These calculated values have been blurred a little, so none is exact.

According to approximate PBE0, the (0/-2) thermodynamic transition level above the valence band edge for Mg on Al's site next to interstitial H in rhombohedral LaAlO3 (R-3c) equals about 5.1 eV.
The approximate hybrid DFT (HSE06) value of the (0/-2) thermodynamic transition level above the valence band edge for As on Si's site next to Ga on Si's site in alpha-quartz SiO2 (P3221) is about 5.6 eV.
For Hf on Si's site next to interstitial F in alpha-quartz SiO2 (P3221) (remark: Hf_Si–F_i(+1) can rearrange into a lower defect; the host may rearrange around Hf_Si–F_i(0); Hf_Si–F_i can rearrange into a lower defect; the host may rearrange around Hf_Si–F_i(+1)), approximate PBE0 gives the (+1/0) thermodynamic transition level above the valence band edge as about 1.23 eV.
Next is Ga on Si's site next to interstitial Na in alpha-quartz SiO2 (P3221), where approximate DFT (r2SCAN) puts the (+1/0) thermodynamic transition level above the valence band edge at -0.8 eV.
With the approximate hybrid DFT (HSE06) functional, the (0/-1) thermodynamic transition level above the valence band edge for a B–C defect pair (B$_{Si}$–C$_{O}$) in α-quartz silicon(IV) oxide (P3$_2$21, trigonal) works out to about 4.94 eV.
Checked the approximate PBE0 (-2/-3) thermodynamic transition level above the valence band edge for a vacancy of Be next to a vacancy of Be in wurtzite BeO (P63mc) (remark: v_Be–v_Be(-3) may not be converged; v_Be–v_Be can rearrange into a lower defect) and got 3.17 eV.
Entry for a B–B defect pair (B$_{N}$–B$_{N}$) in hexagonal boron nitride: approximate PBE0 (0/-1) thermodynamic transition level above the valence band edge = 4.42 eV.
According to approximate PBE0, the (+3/+2) thermodynamic transition level above the valence band edge for a Ga–Ti defect pair (Ga$_{Mg}$–Ti$_{Mg}$) in MgO (magnesium monoxide) equals 2.87 eV.
Modelling Ta incorporated on the Zr sublattice (Ta$_{Zr}$) in monoclinic zirconium oxide with approximate DFT (r2SCAN), one finds that the (+1/0) thermodynamic transition level above the valence band edge is 3.71 eV.
We report the approximate PBE0 (-1/-2) thermodynamic transition level above the valence band edge for Cl on O's site next to a vacancy of O in monoclinic ZrO2 (P21/c) as 5.52 eV.
For a C–S defect pair (C$_{O}$–S$_{O}$) in quartz (silicon(IV) oxide) (P3$_2$21, trigonal) (remark: C_O–S_O(-1) has rearranged away from the named sites), the (0/-1) thermodynamic transition level above the valence band edge expected from approximate hybrid DFT (HSE06) is 4.81 eV.
The approximate DFT (r2SCAN) number for the (-1/-2) thermodynamic transition level above the valence band edge of Hf on Al's site next to interstitial H in θ-Al2O3 (C2/m) is about 5.69 eV.
The table lists the approximate PBE0 (+1/0) thermodynamic transition level above the valence band edge for a Ti–Zr defect pair (Ti$_{Hf}$–Zr$_{Hf}$) in o-hafnium dioxide (Pca2$_1$, orthorhombic) as about 1.18 eV.
